Estimates for ideal, clean interfaces

surrogate r²SCAN+rVV10 gives I4/mmm Ba2SnO4(001) on Fm-3m BaSe(100) a work of separation of 0.41 J/m². surrogate r²SCAN+rVV10 gives P6222 NbGe2(10-10) on Ibam Ba2ZnAs2(010) (remark: this method failed a lab check: work of separation) a work of separation of 1.29 J/m². surrogate r²SCAN+rVV10 gives Pm-3m LuPd(110) on I-42m Cu2CdSiTe4(110) (remark: this method failed a lab check: work of separation) a work of separation of 1.7 J/m². surrogate r²SCAN+rVV10 gives cubic Cu3Au(100) on a rhombohedral KYS2(10-14) substrate (remark: this method failed a lab check: work of separation) a work of separation of 1.08 J/m². surrogate r²SCAN+rVV10 predicts that Be(0001) on LiYF4(101) (scheelite structure) (remark: this method failed a lab check: a work of adhesion's change between two substrates) has a work of separation of 0.49 J/m². surrogate r²SCAN+rVV10 predicts that tetragonal WSi2(110) on a rhombohedral KLaTe2(0001) substrate (remark: this method failed a lab check: work of separation) has a work of separation of 0.35 J/m². surrogate r²SCAN+rVV10 predicts that tetragonal Ti5Se4(100) on an orthorhombic SrN6(011) substrate (remark: this method failed a lab check: work of separation) has a work of separation of 0.46 J/m². surrogate r²SCAN+rVV10 gives hexagonal Os(0001) on a cubic ZrRh3(110) substrate a work of separation of 4.7 J/m². surrogate r²SCAN+rVV10 predicts that monoclinic TiO(20-1) on a tetragonal TiAl(110) substrate has a work of separation of 3.11 J/m². surrogate r²SCAN+rVV10 predicts that P31c Si3N4(10-10) on Amm2 BaTiO3(010) has a work of separation of 2.24 J/m². surrogate r²SCAN+rVV10 gives Fm-3m ZrN(100) on I4/mcm Ba3SiO5(001) (remark: this method failed a lab check: work of separation) a work of separation of 1.15 J/m². surrogate r²SCAN+rVV10 predicts that cubic MgS(100) on a cubic NbRuSb(110) substrate has a work of separation of 1.08 J/m². surrogate r²SCAN+rVV10 gives cubic BaMoO3(111) on a tetragonal TaO2(100) substrate a work of separation of 2.31 J/m². surrogate r²SCAN+rVV10 predicts that cubic Ca(100) on a rhombohedral Ba3As2O8(01-12) substrate (remark: this method failed a lab check: work of separation) has a work of separation of 0.92 J/m². surrogate r²SCAN+rVV10 predicts that cubic Pt(100) on an orthorhombic AgCd2GaS4(010) substrate (remark: this method failed a lab check: work of separation) has a work of separation of 1.9 J/m². surrogate r²SCAN+rVV10 predicts that P63/mmc Al5C3N(0001) on R-3m TlBiTe2(0001) has a work of separation of 0.49 J/m². surrogate r²SCAN+rVV10 predicts that cubic Pt(100) on a cubic NbRh3(110) substrate has a work of separation of 5.62 J/m². surrogate r²SCAN+rVV10 gives cubic Ba3SnO(100) on a tetragonal CoPt(001) substrate a work of separation of 2.56 J/m². surrogate r²SCAN+rVV10 predicts that cubic HfRu(110) on an orthorhombic Cs2P3(001) substrate (remark: this method failed a lab check: work of separation) has a work of separation of 0.51 J/m². surrogate r²SCAN+rVV10 gives Ba(110) on YF3(010) (β-YF3 structure) (remark: this method failed a lab check: a work of adhesion's change between two substrates) a work of separation of 0.51 J/m². surrogate r²SCAN+rVV10 predicts that cubic Ac(111) on a cubic Ta(100) substrate has a work of separation of 2.51 J/m². surrogate r²SCAN+rVV10 predicts that cubic PbS(100) on an orthorhombic Zn2SnO4(001) [spinel (100)] substrate has a work of separation of 1.21 J/m². surrogate r²SCAN+rVV10 gives monoclinic Pd7Se2(001) on a rhombohedral NaYS2(10-14) substrate (remark: this method failed a lab check: work of separation) a work of separation of 1.26 J/m². surrogate r²SCAN+rVV10 gives cubic TiNiSn(100) on an orthorhombic CaH2(001) substrate a work of separation of 1.68 J/m².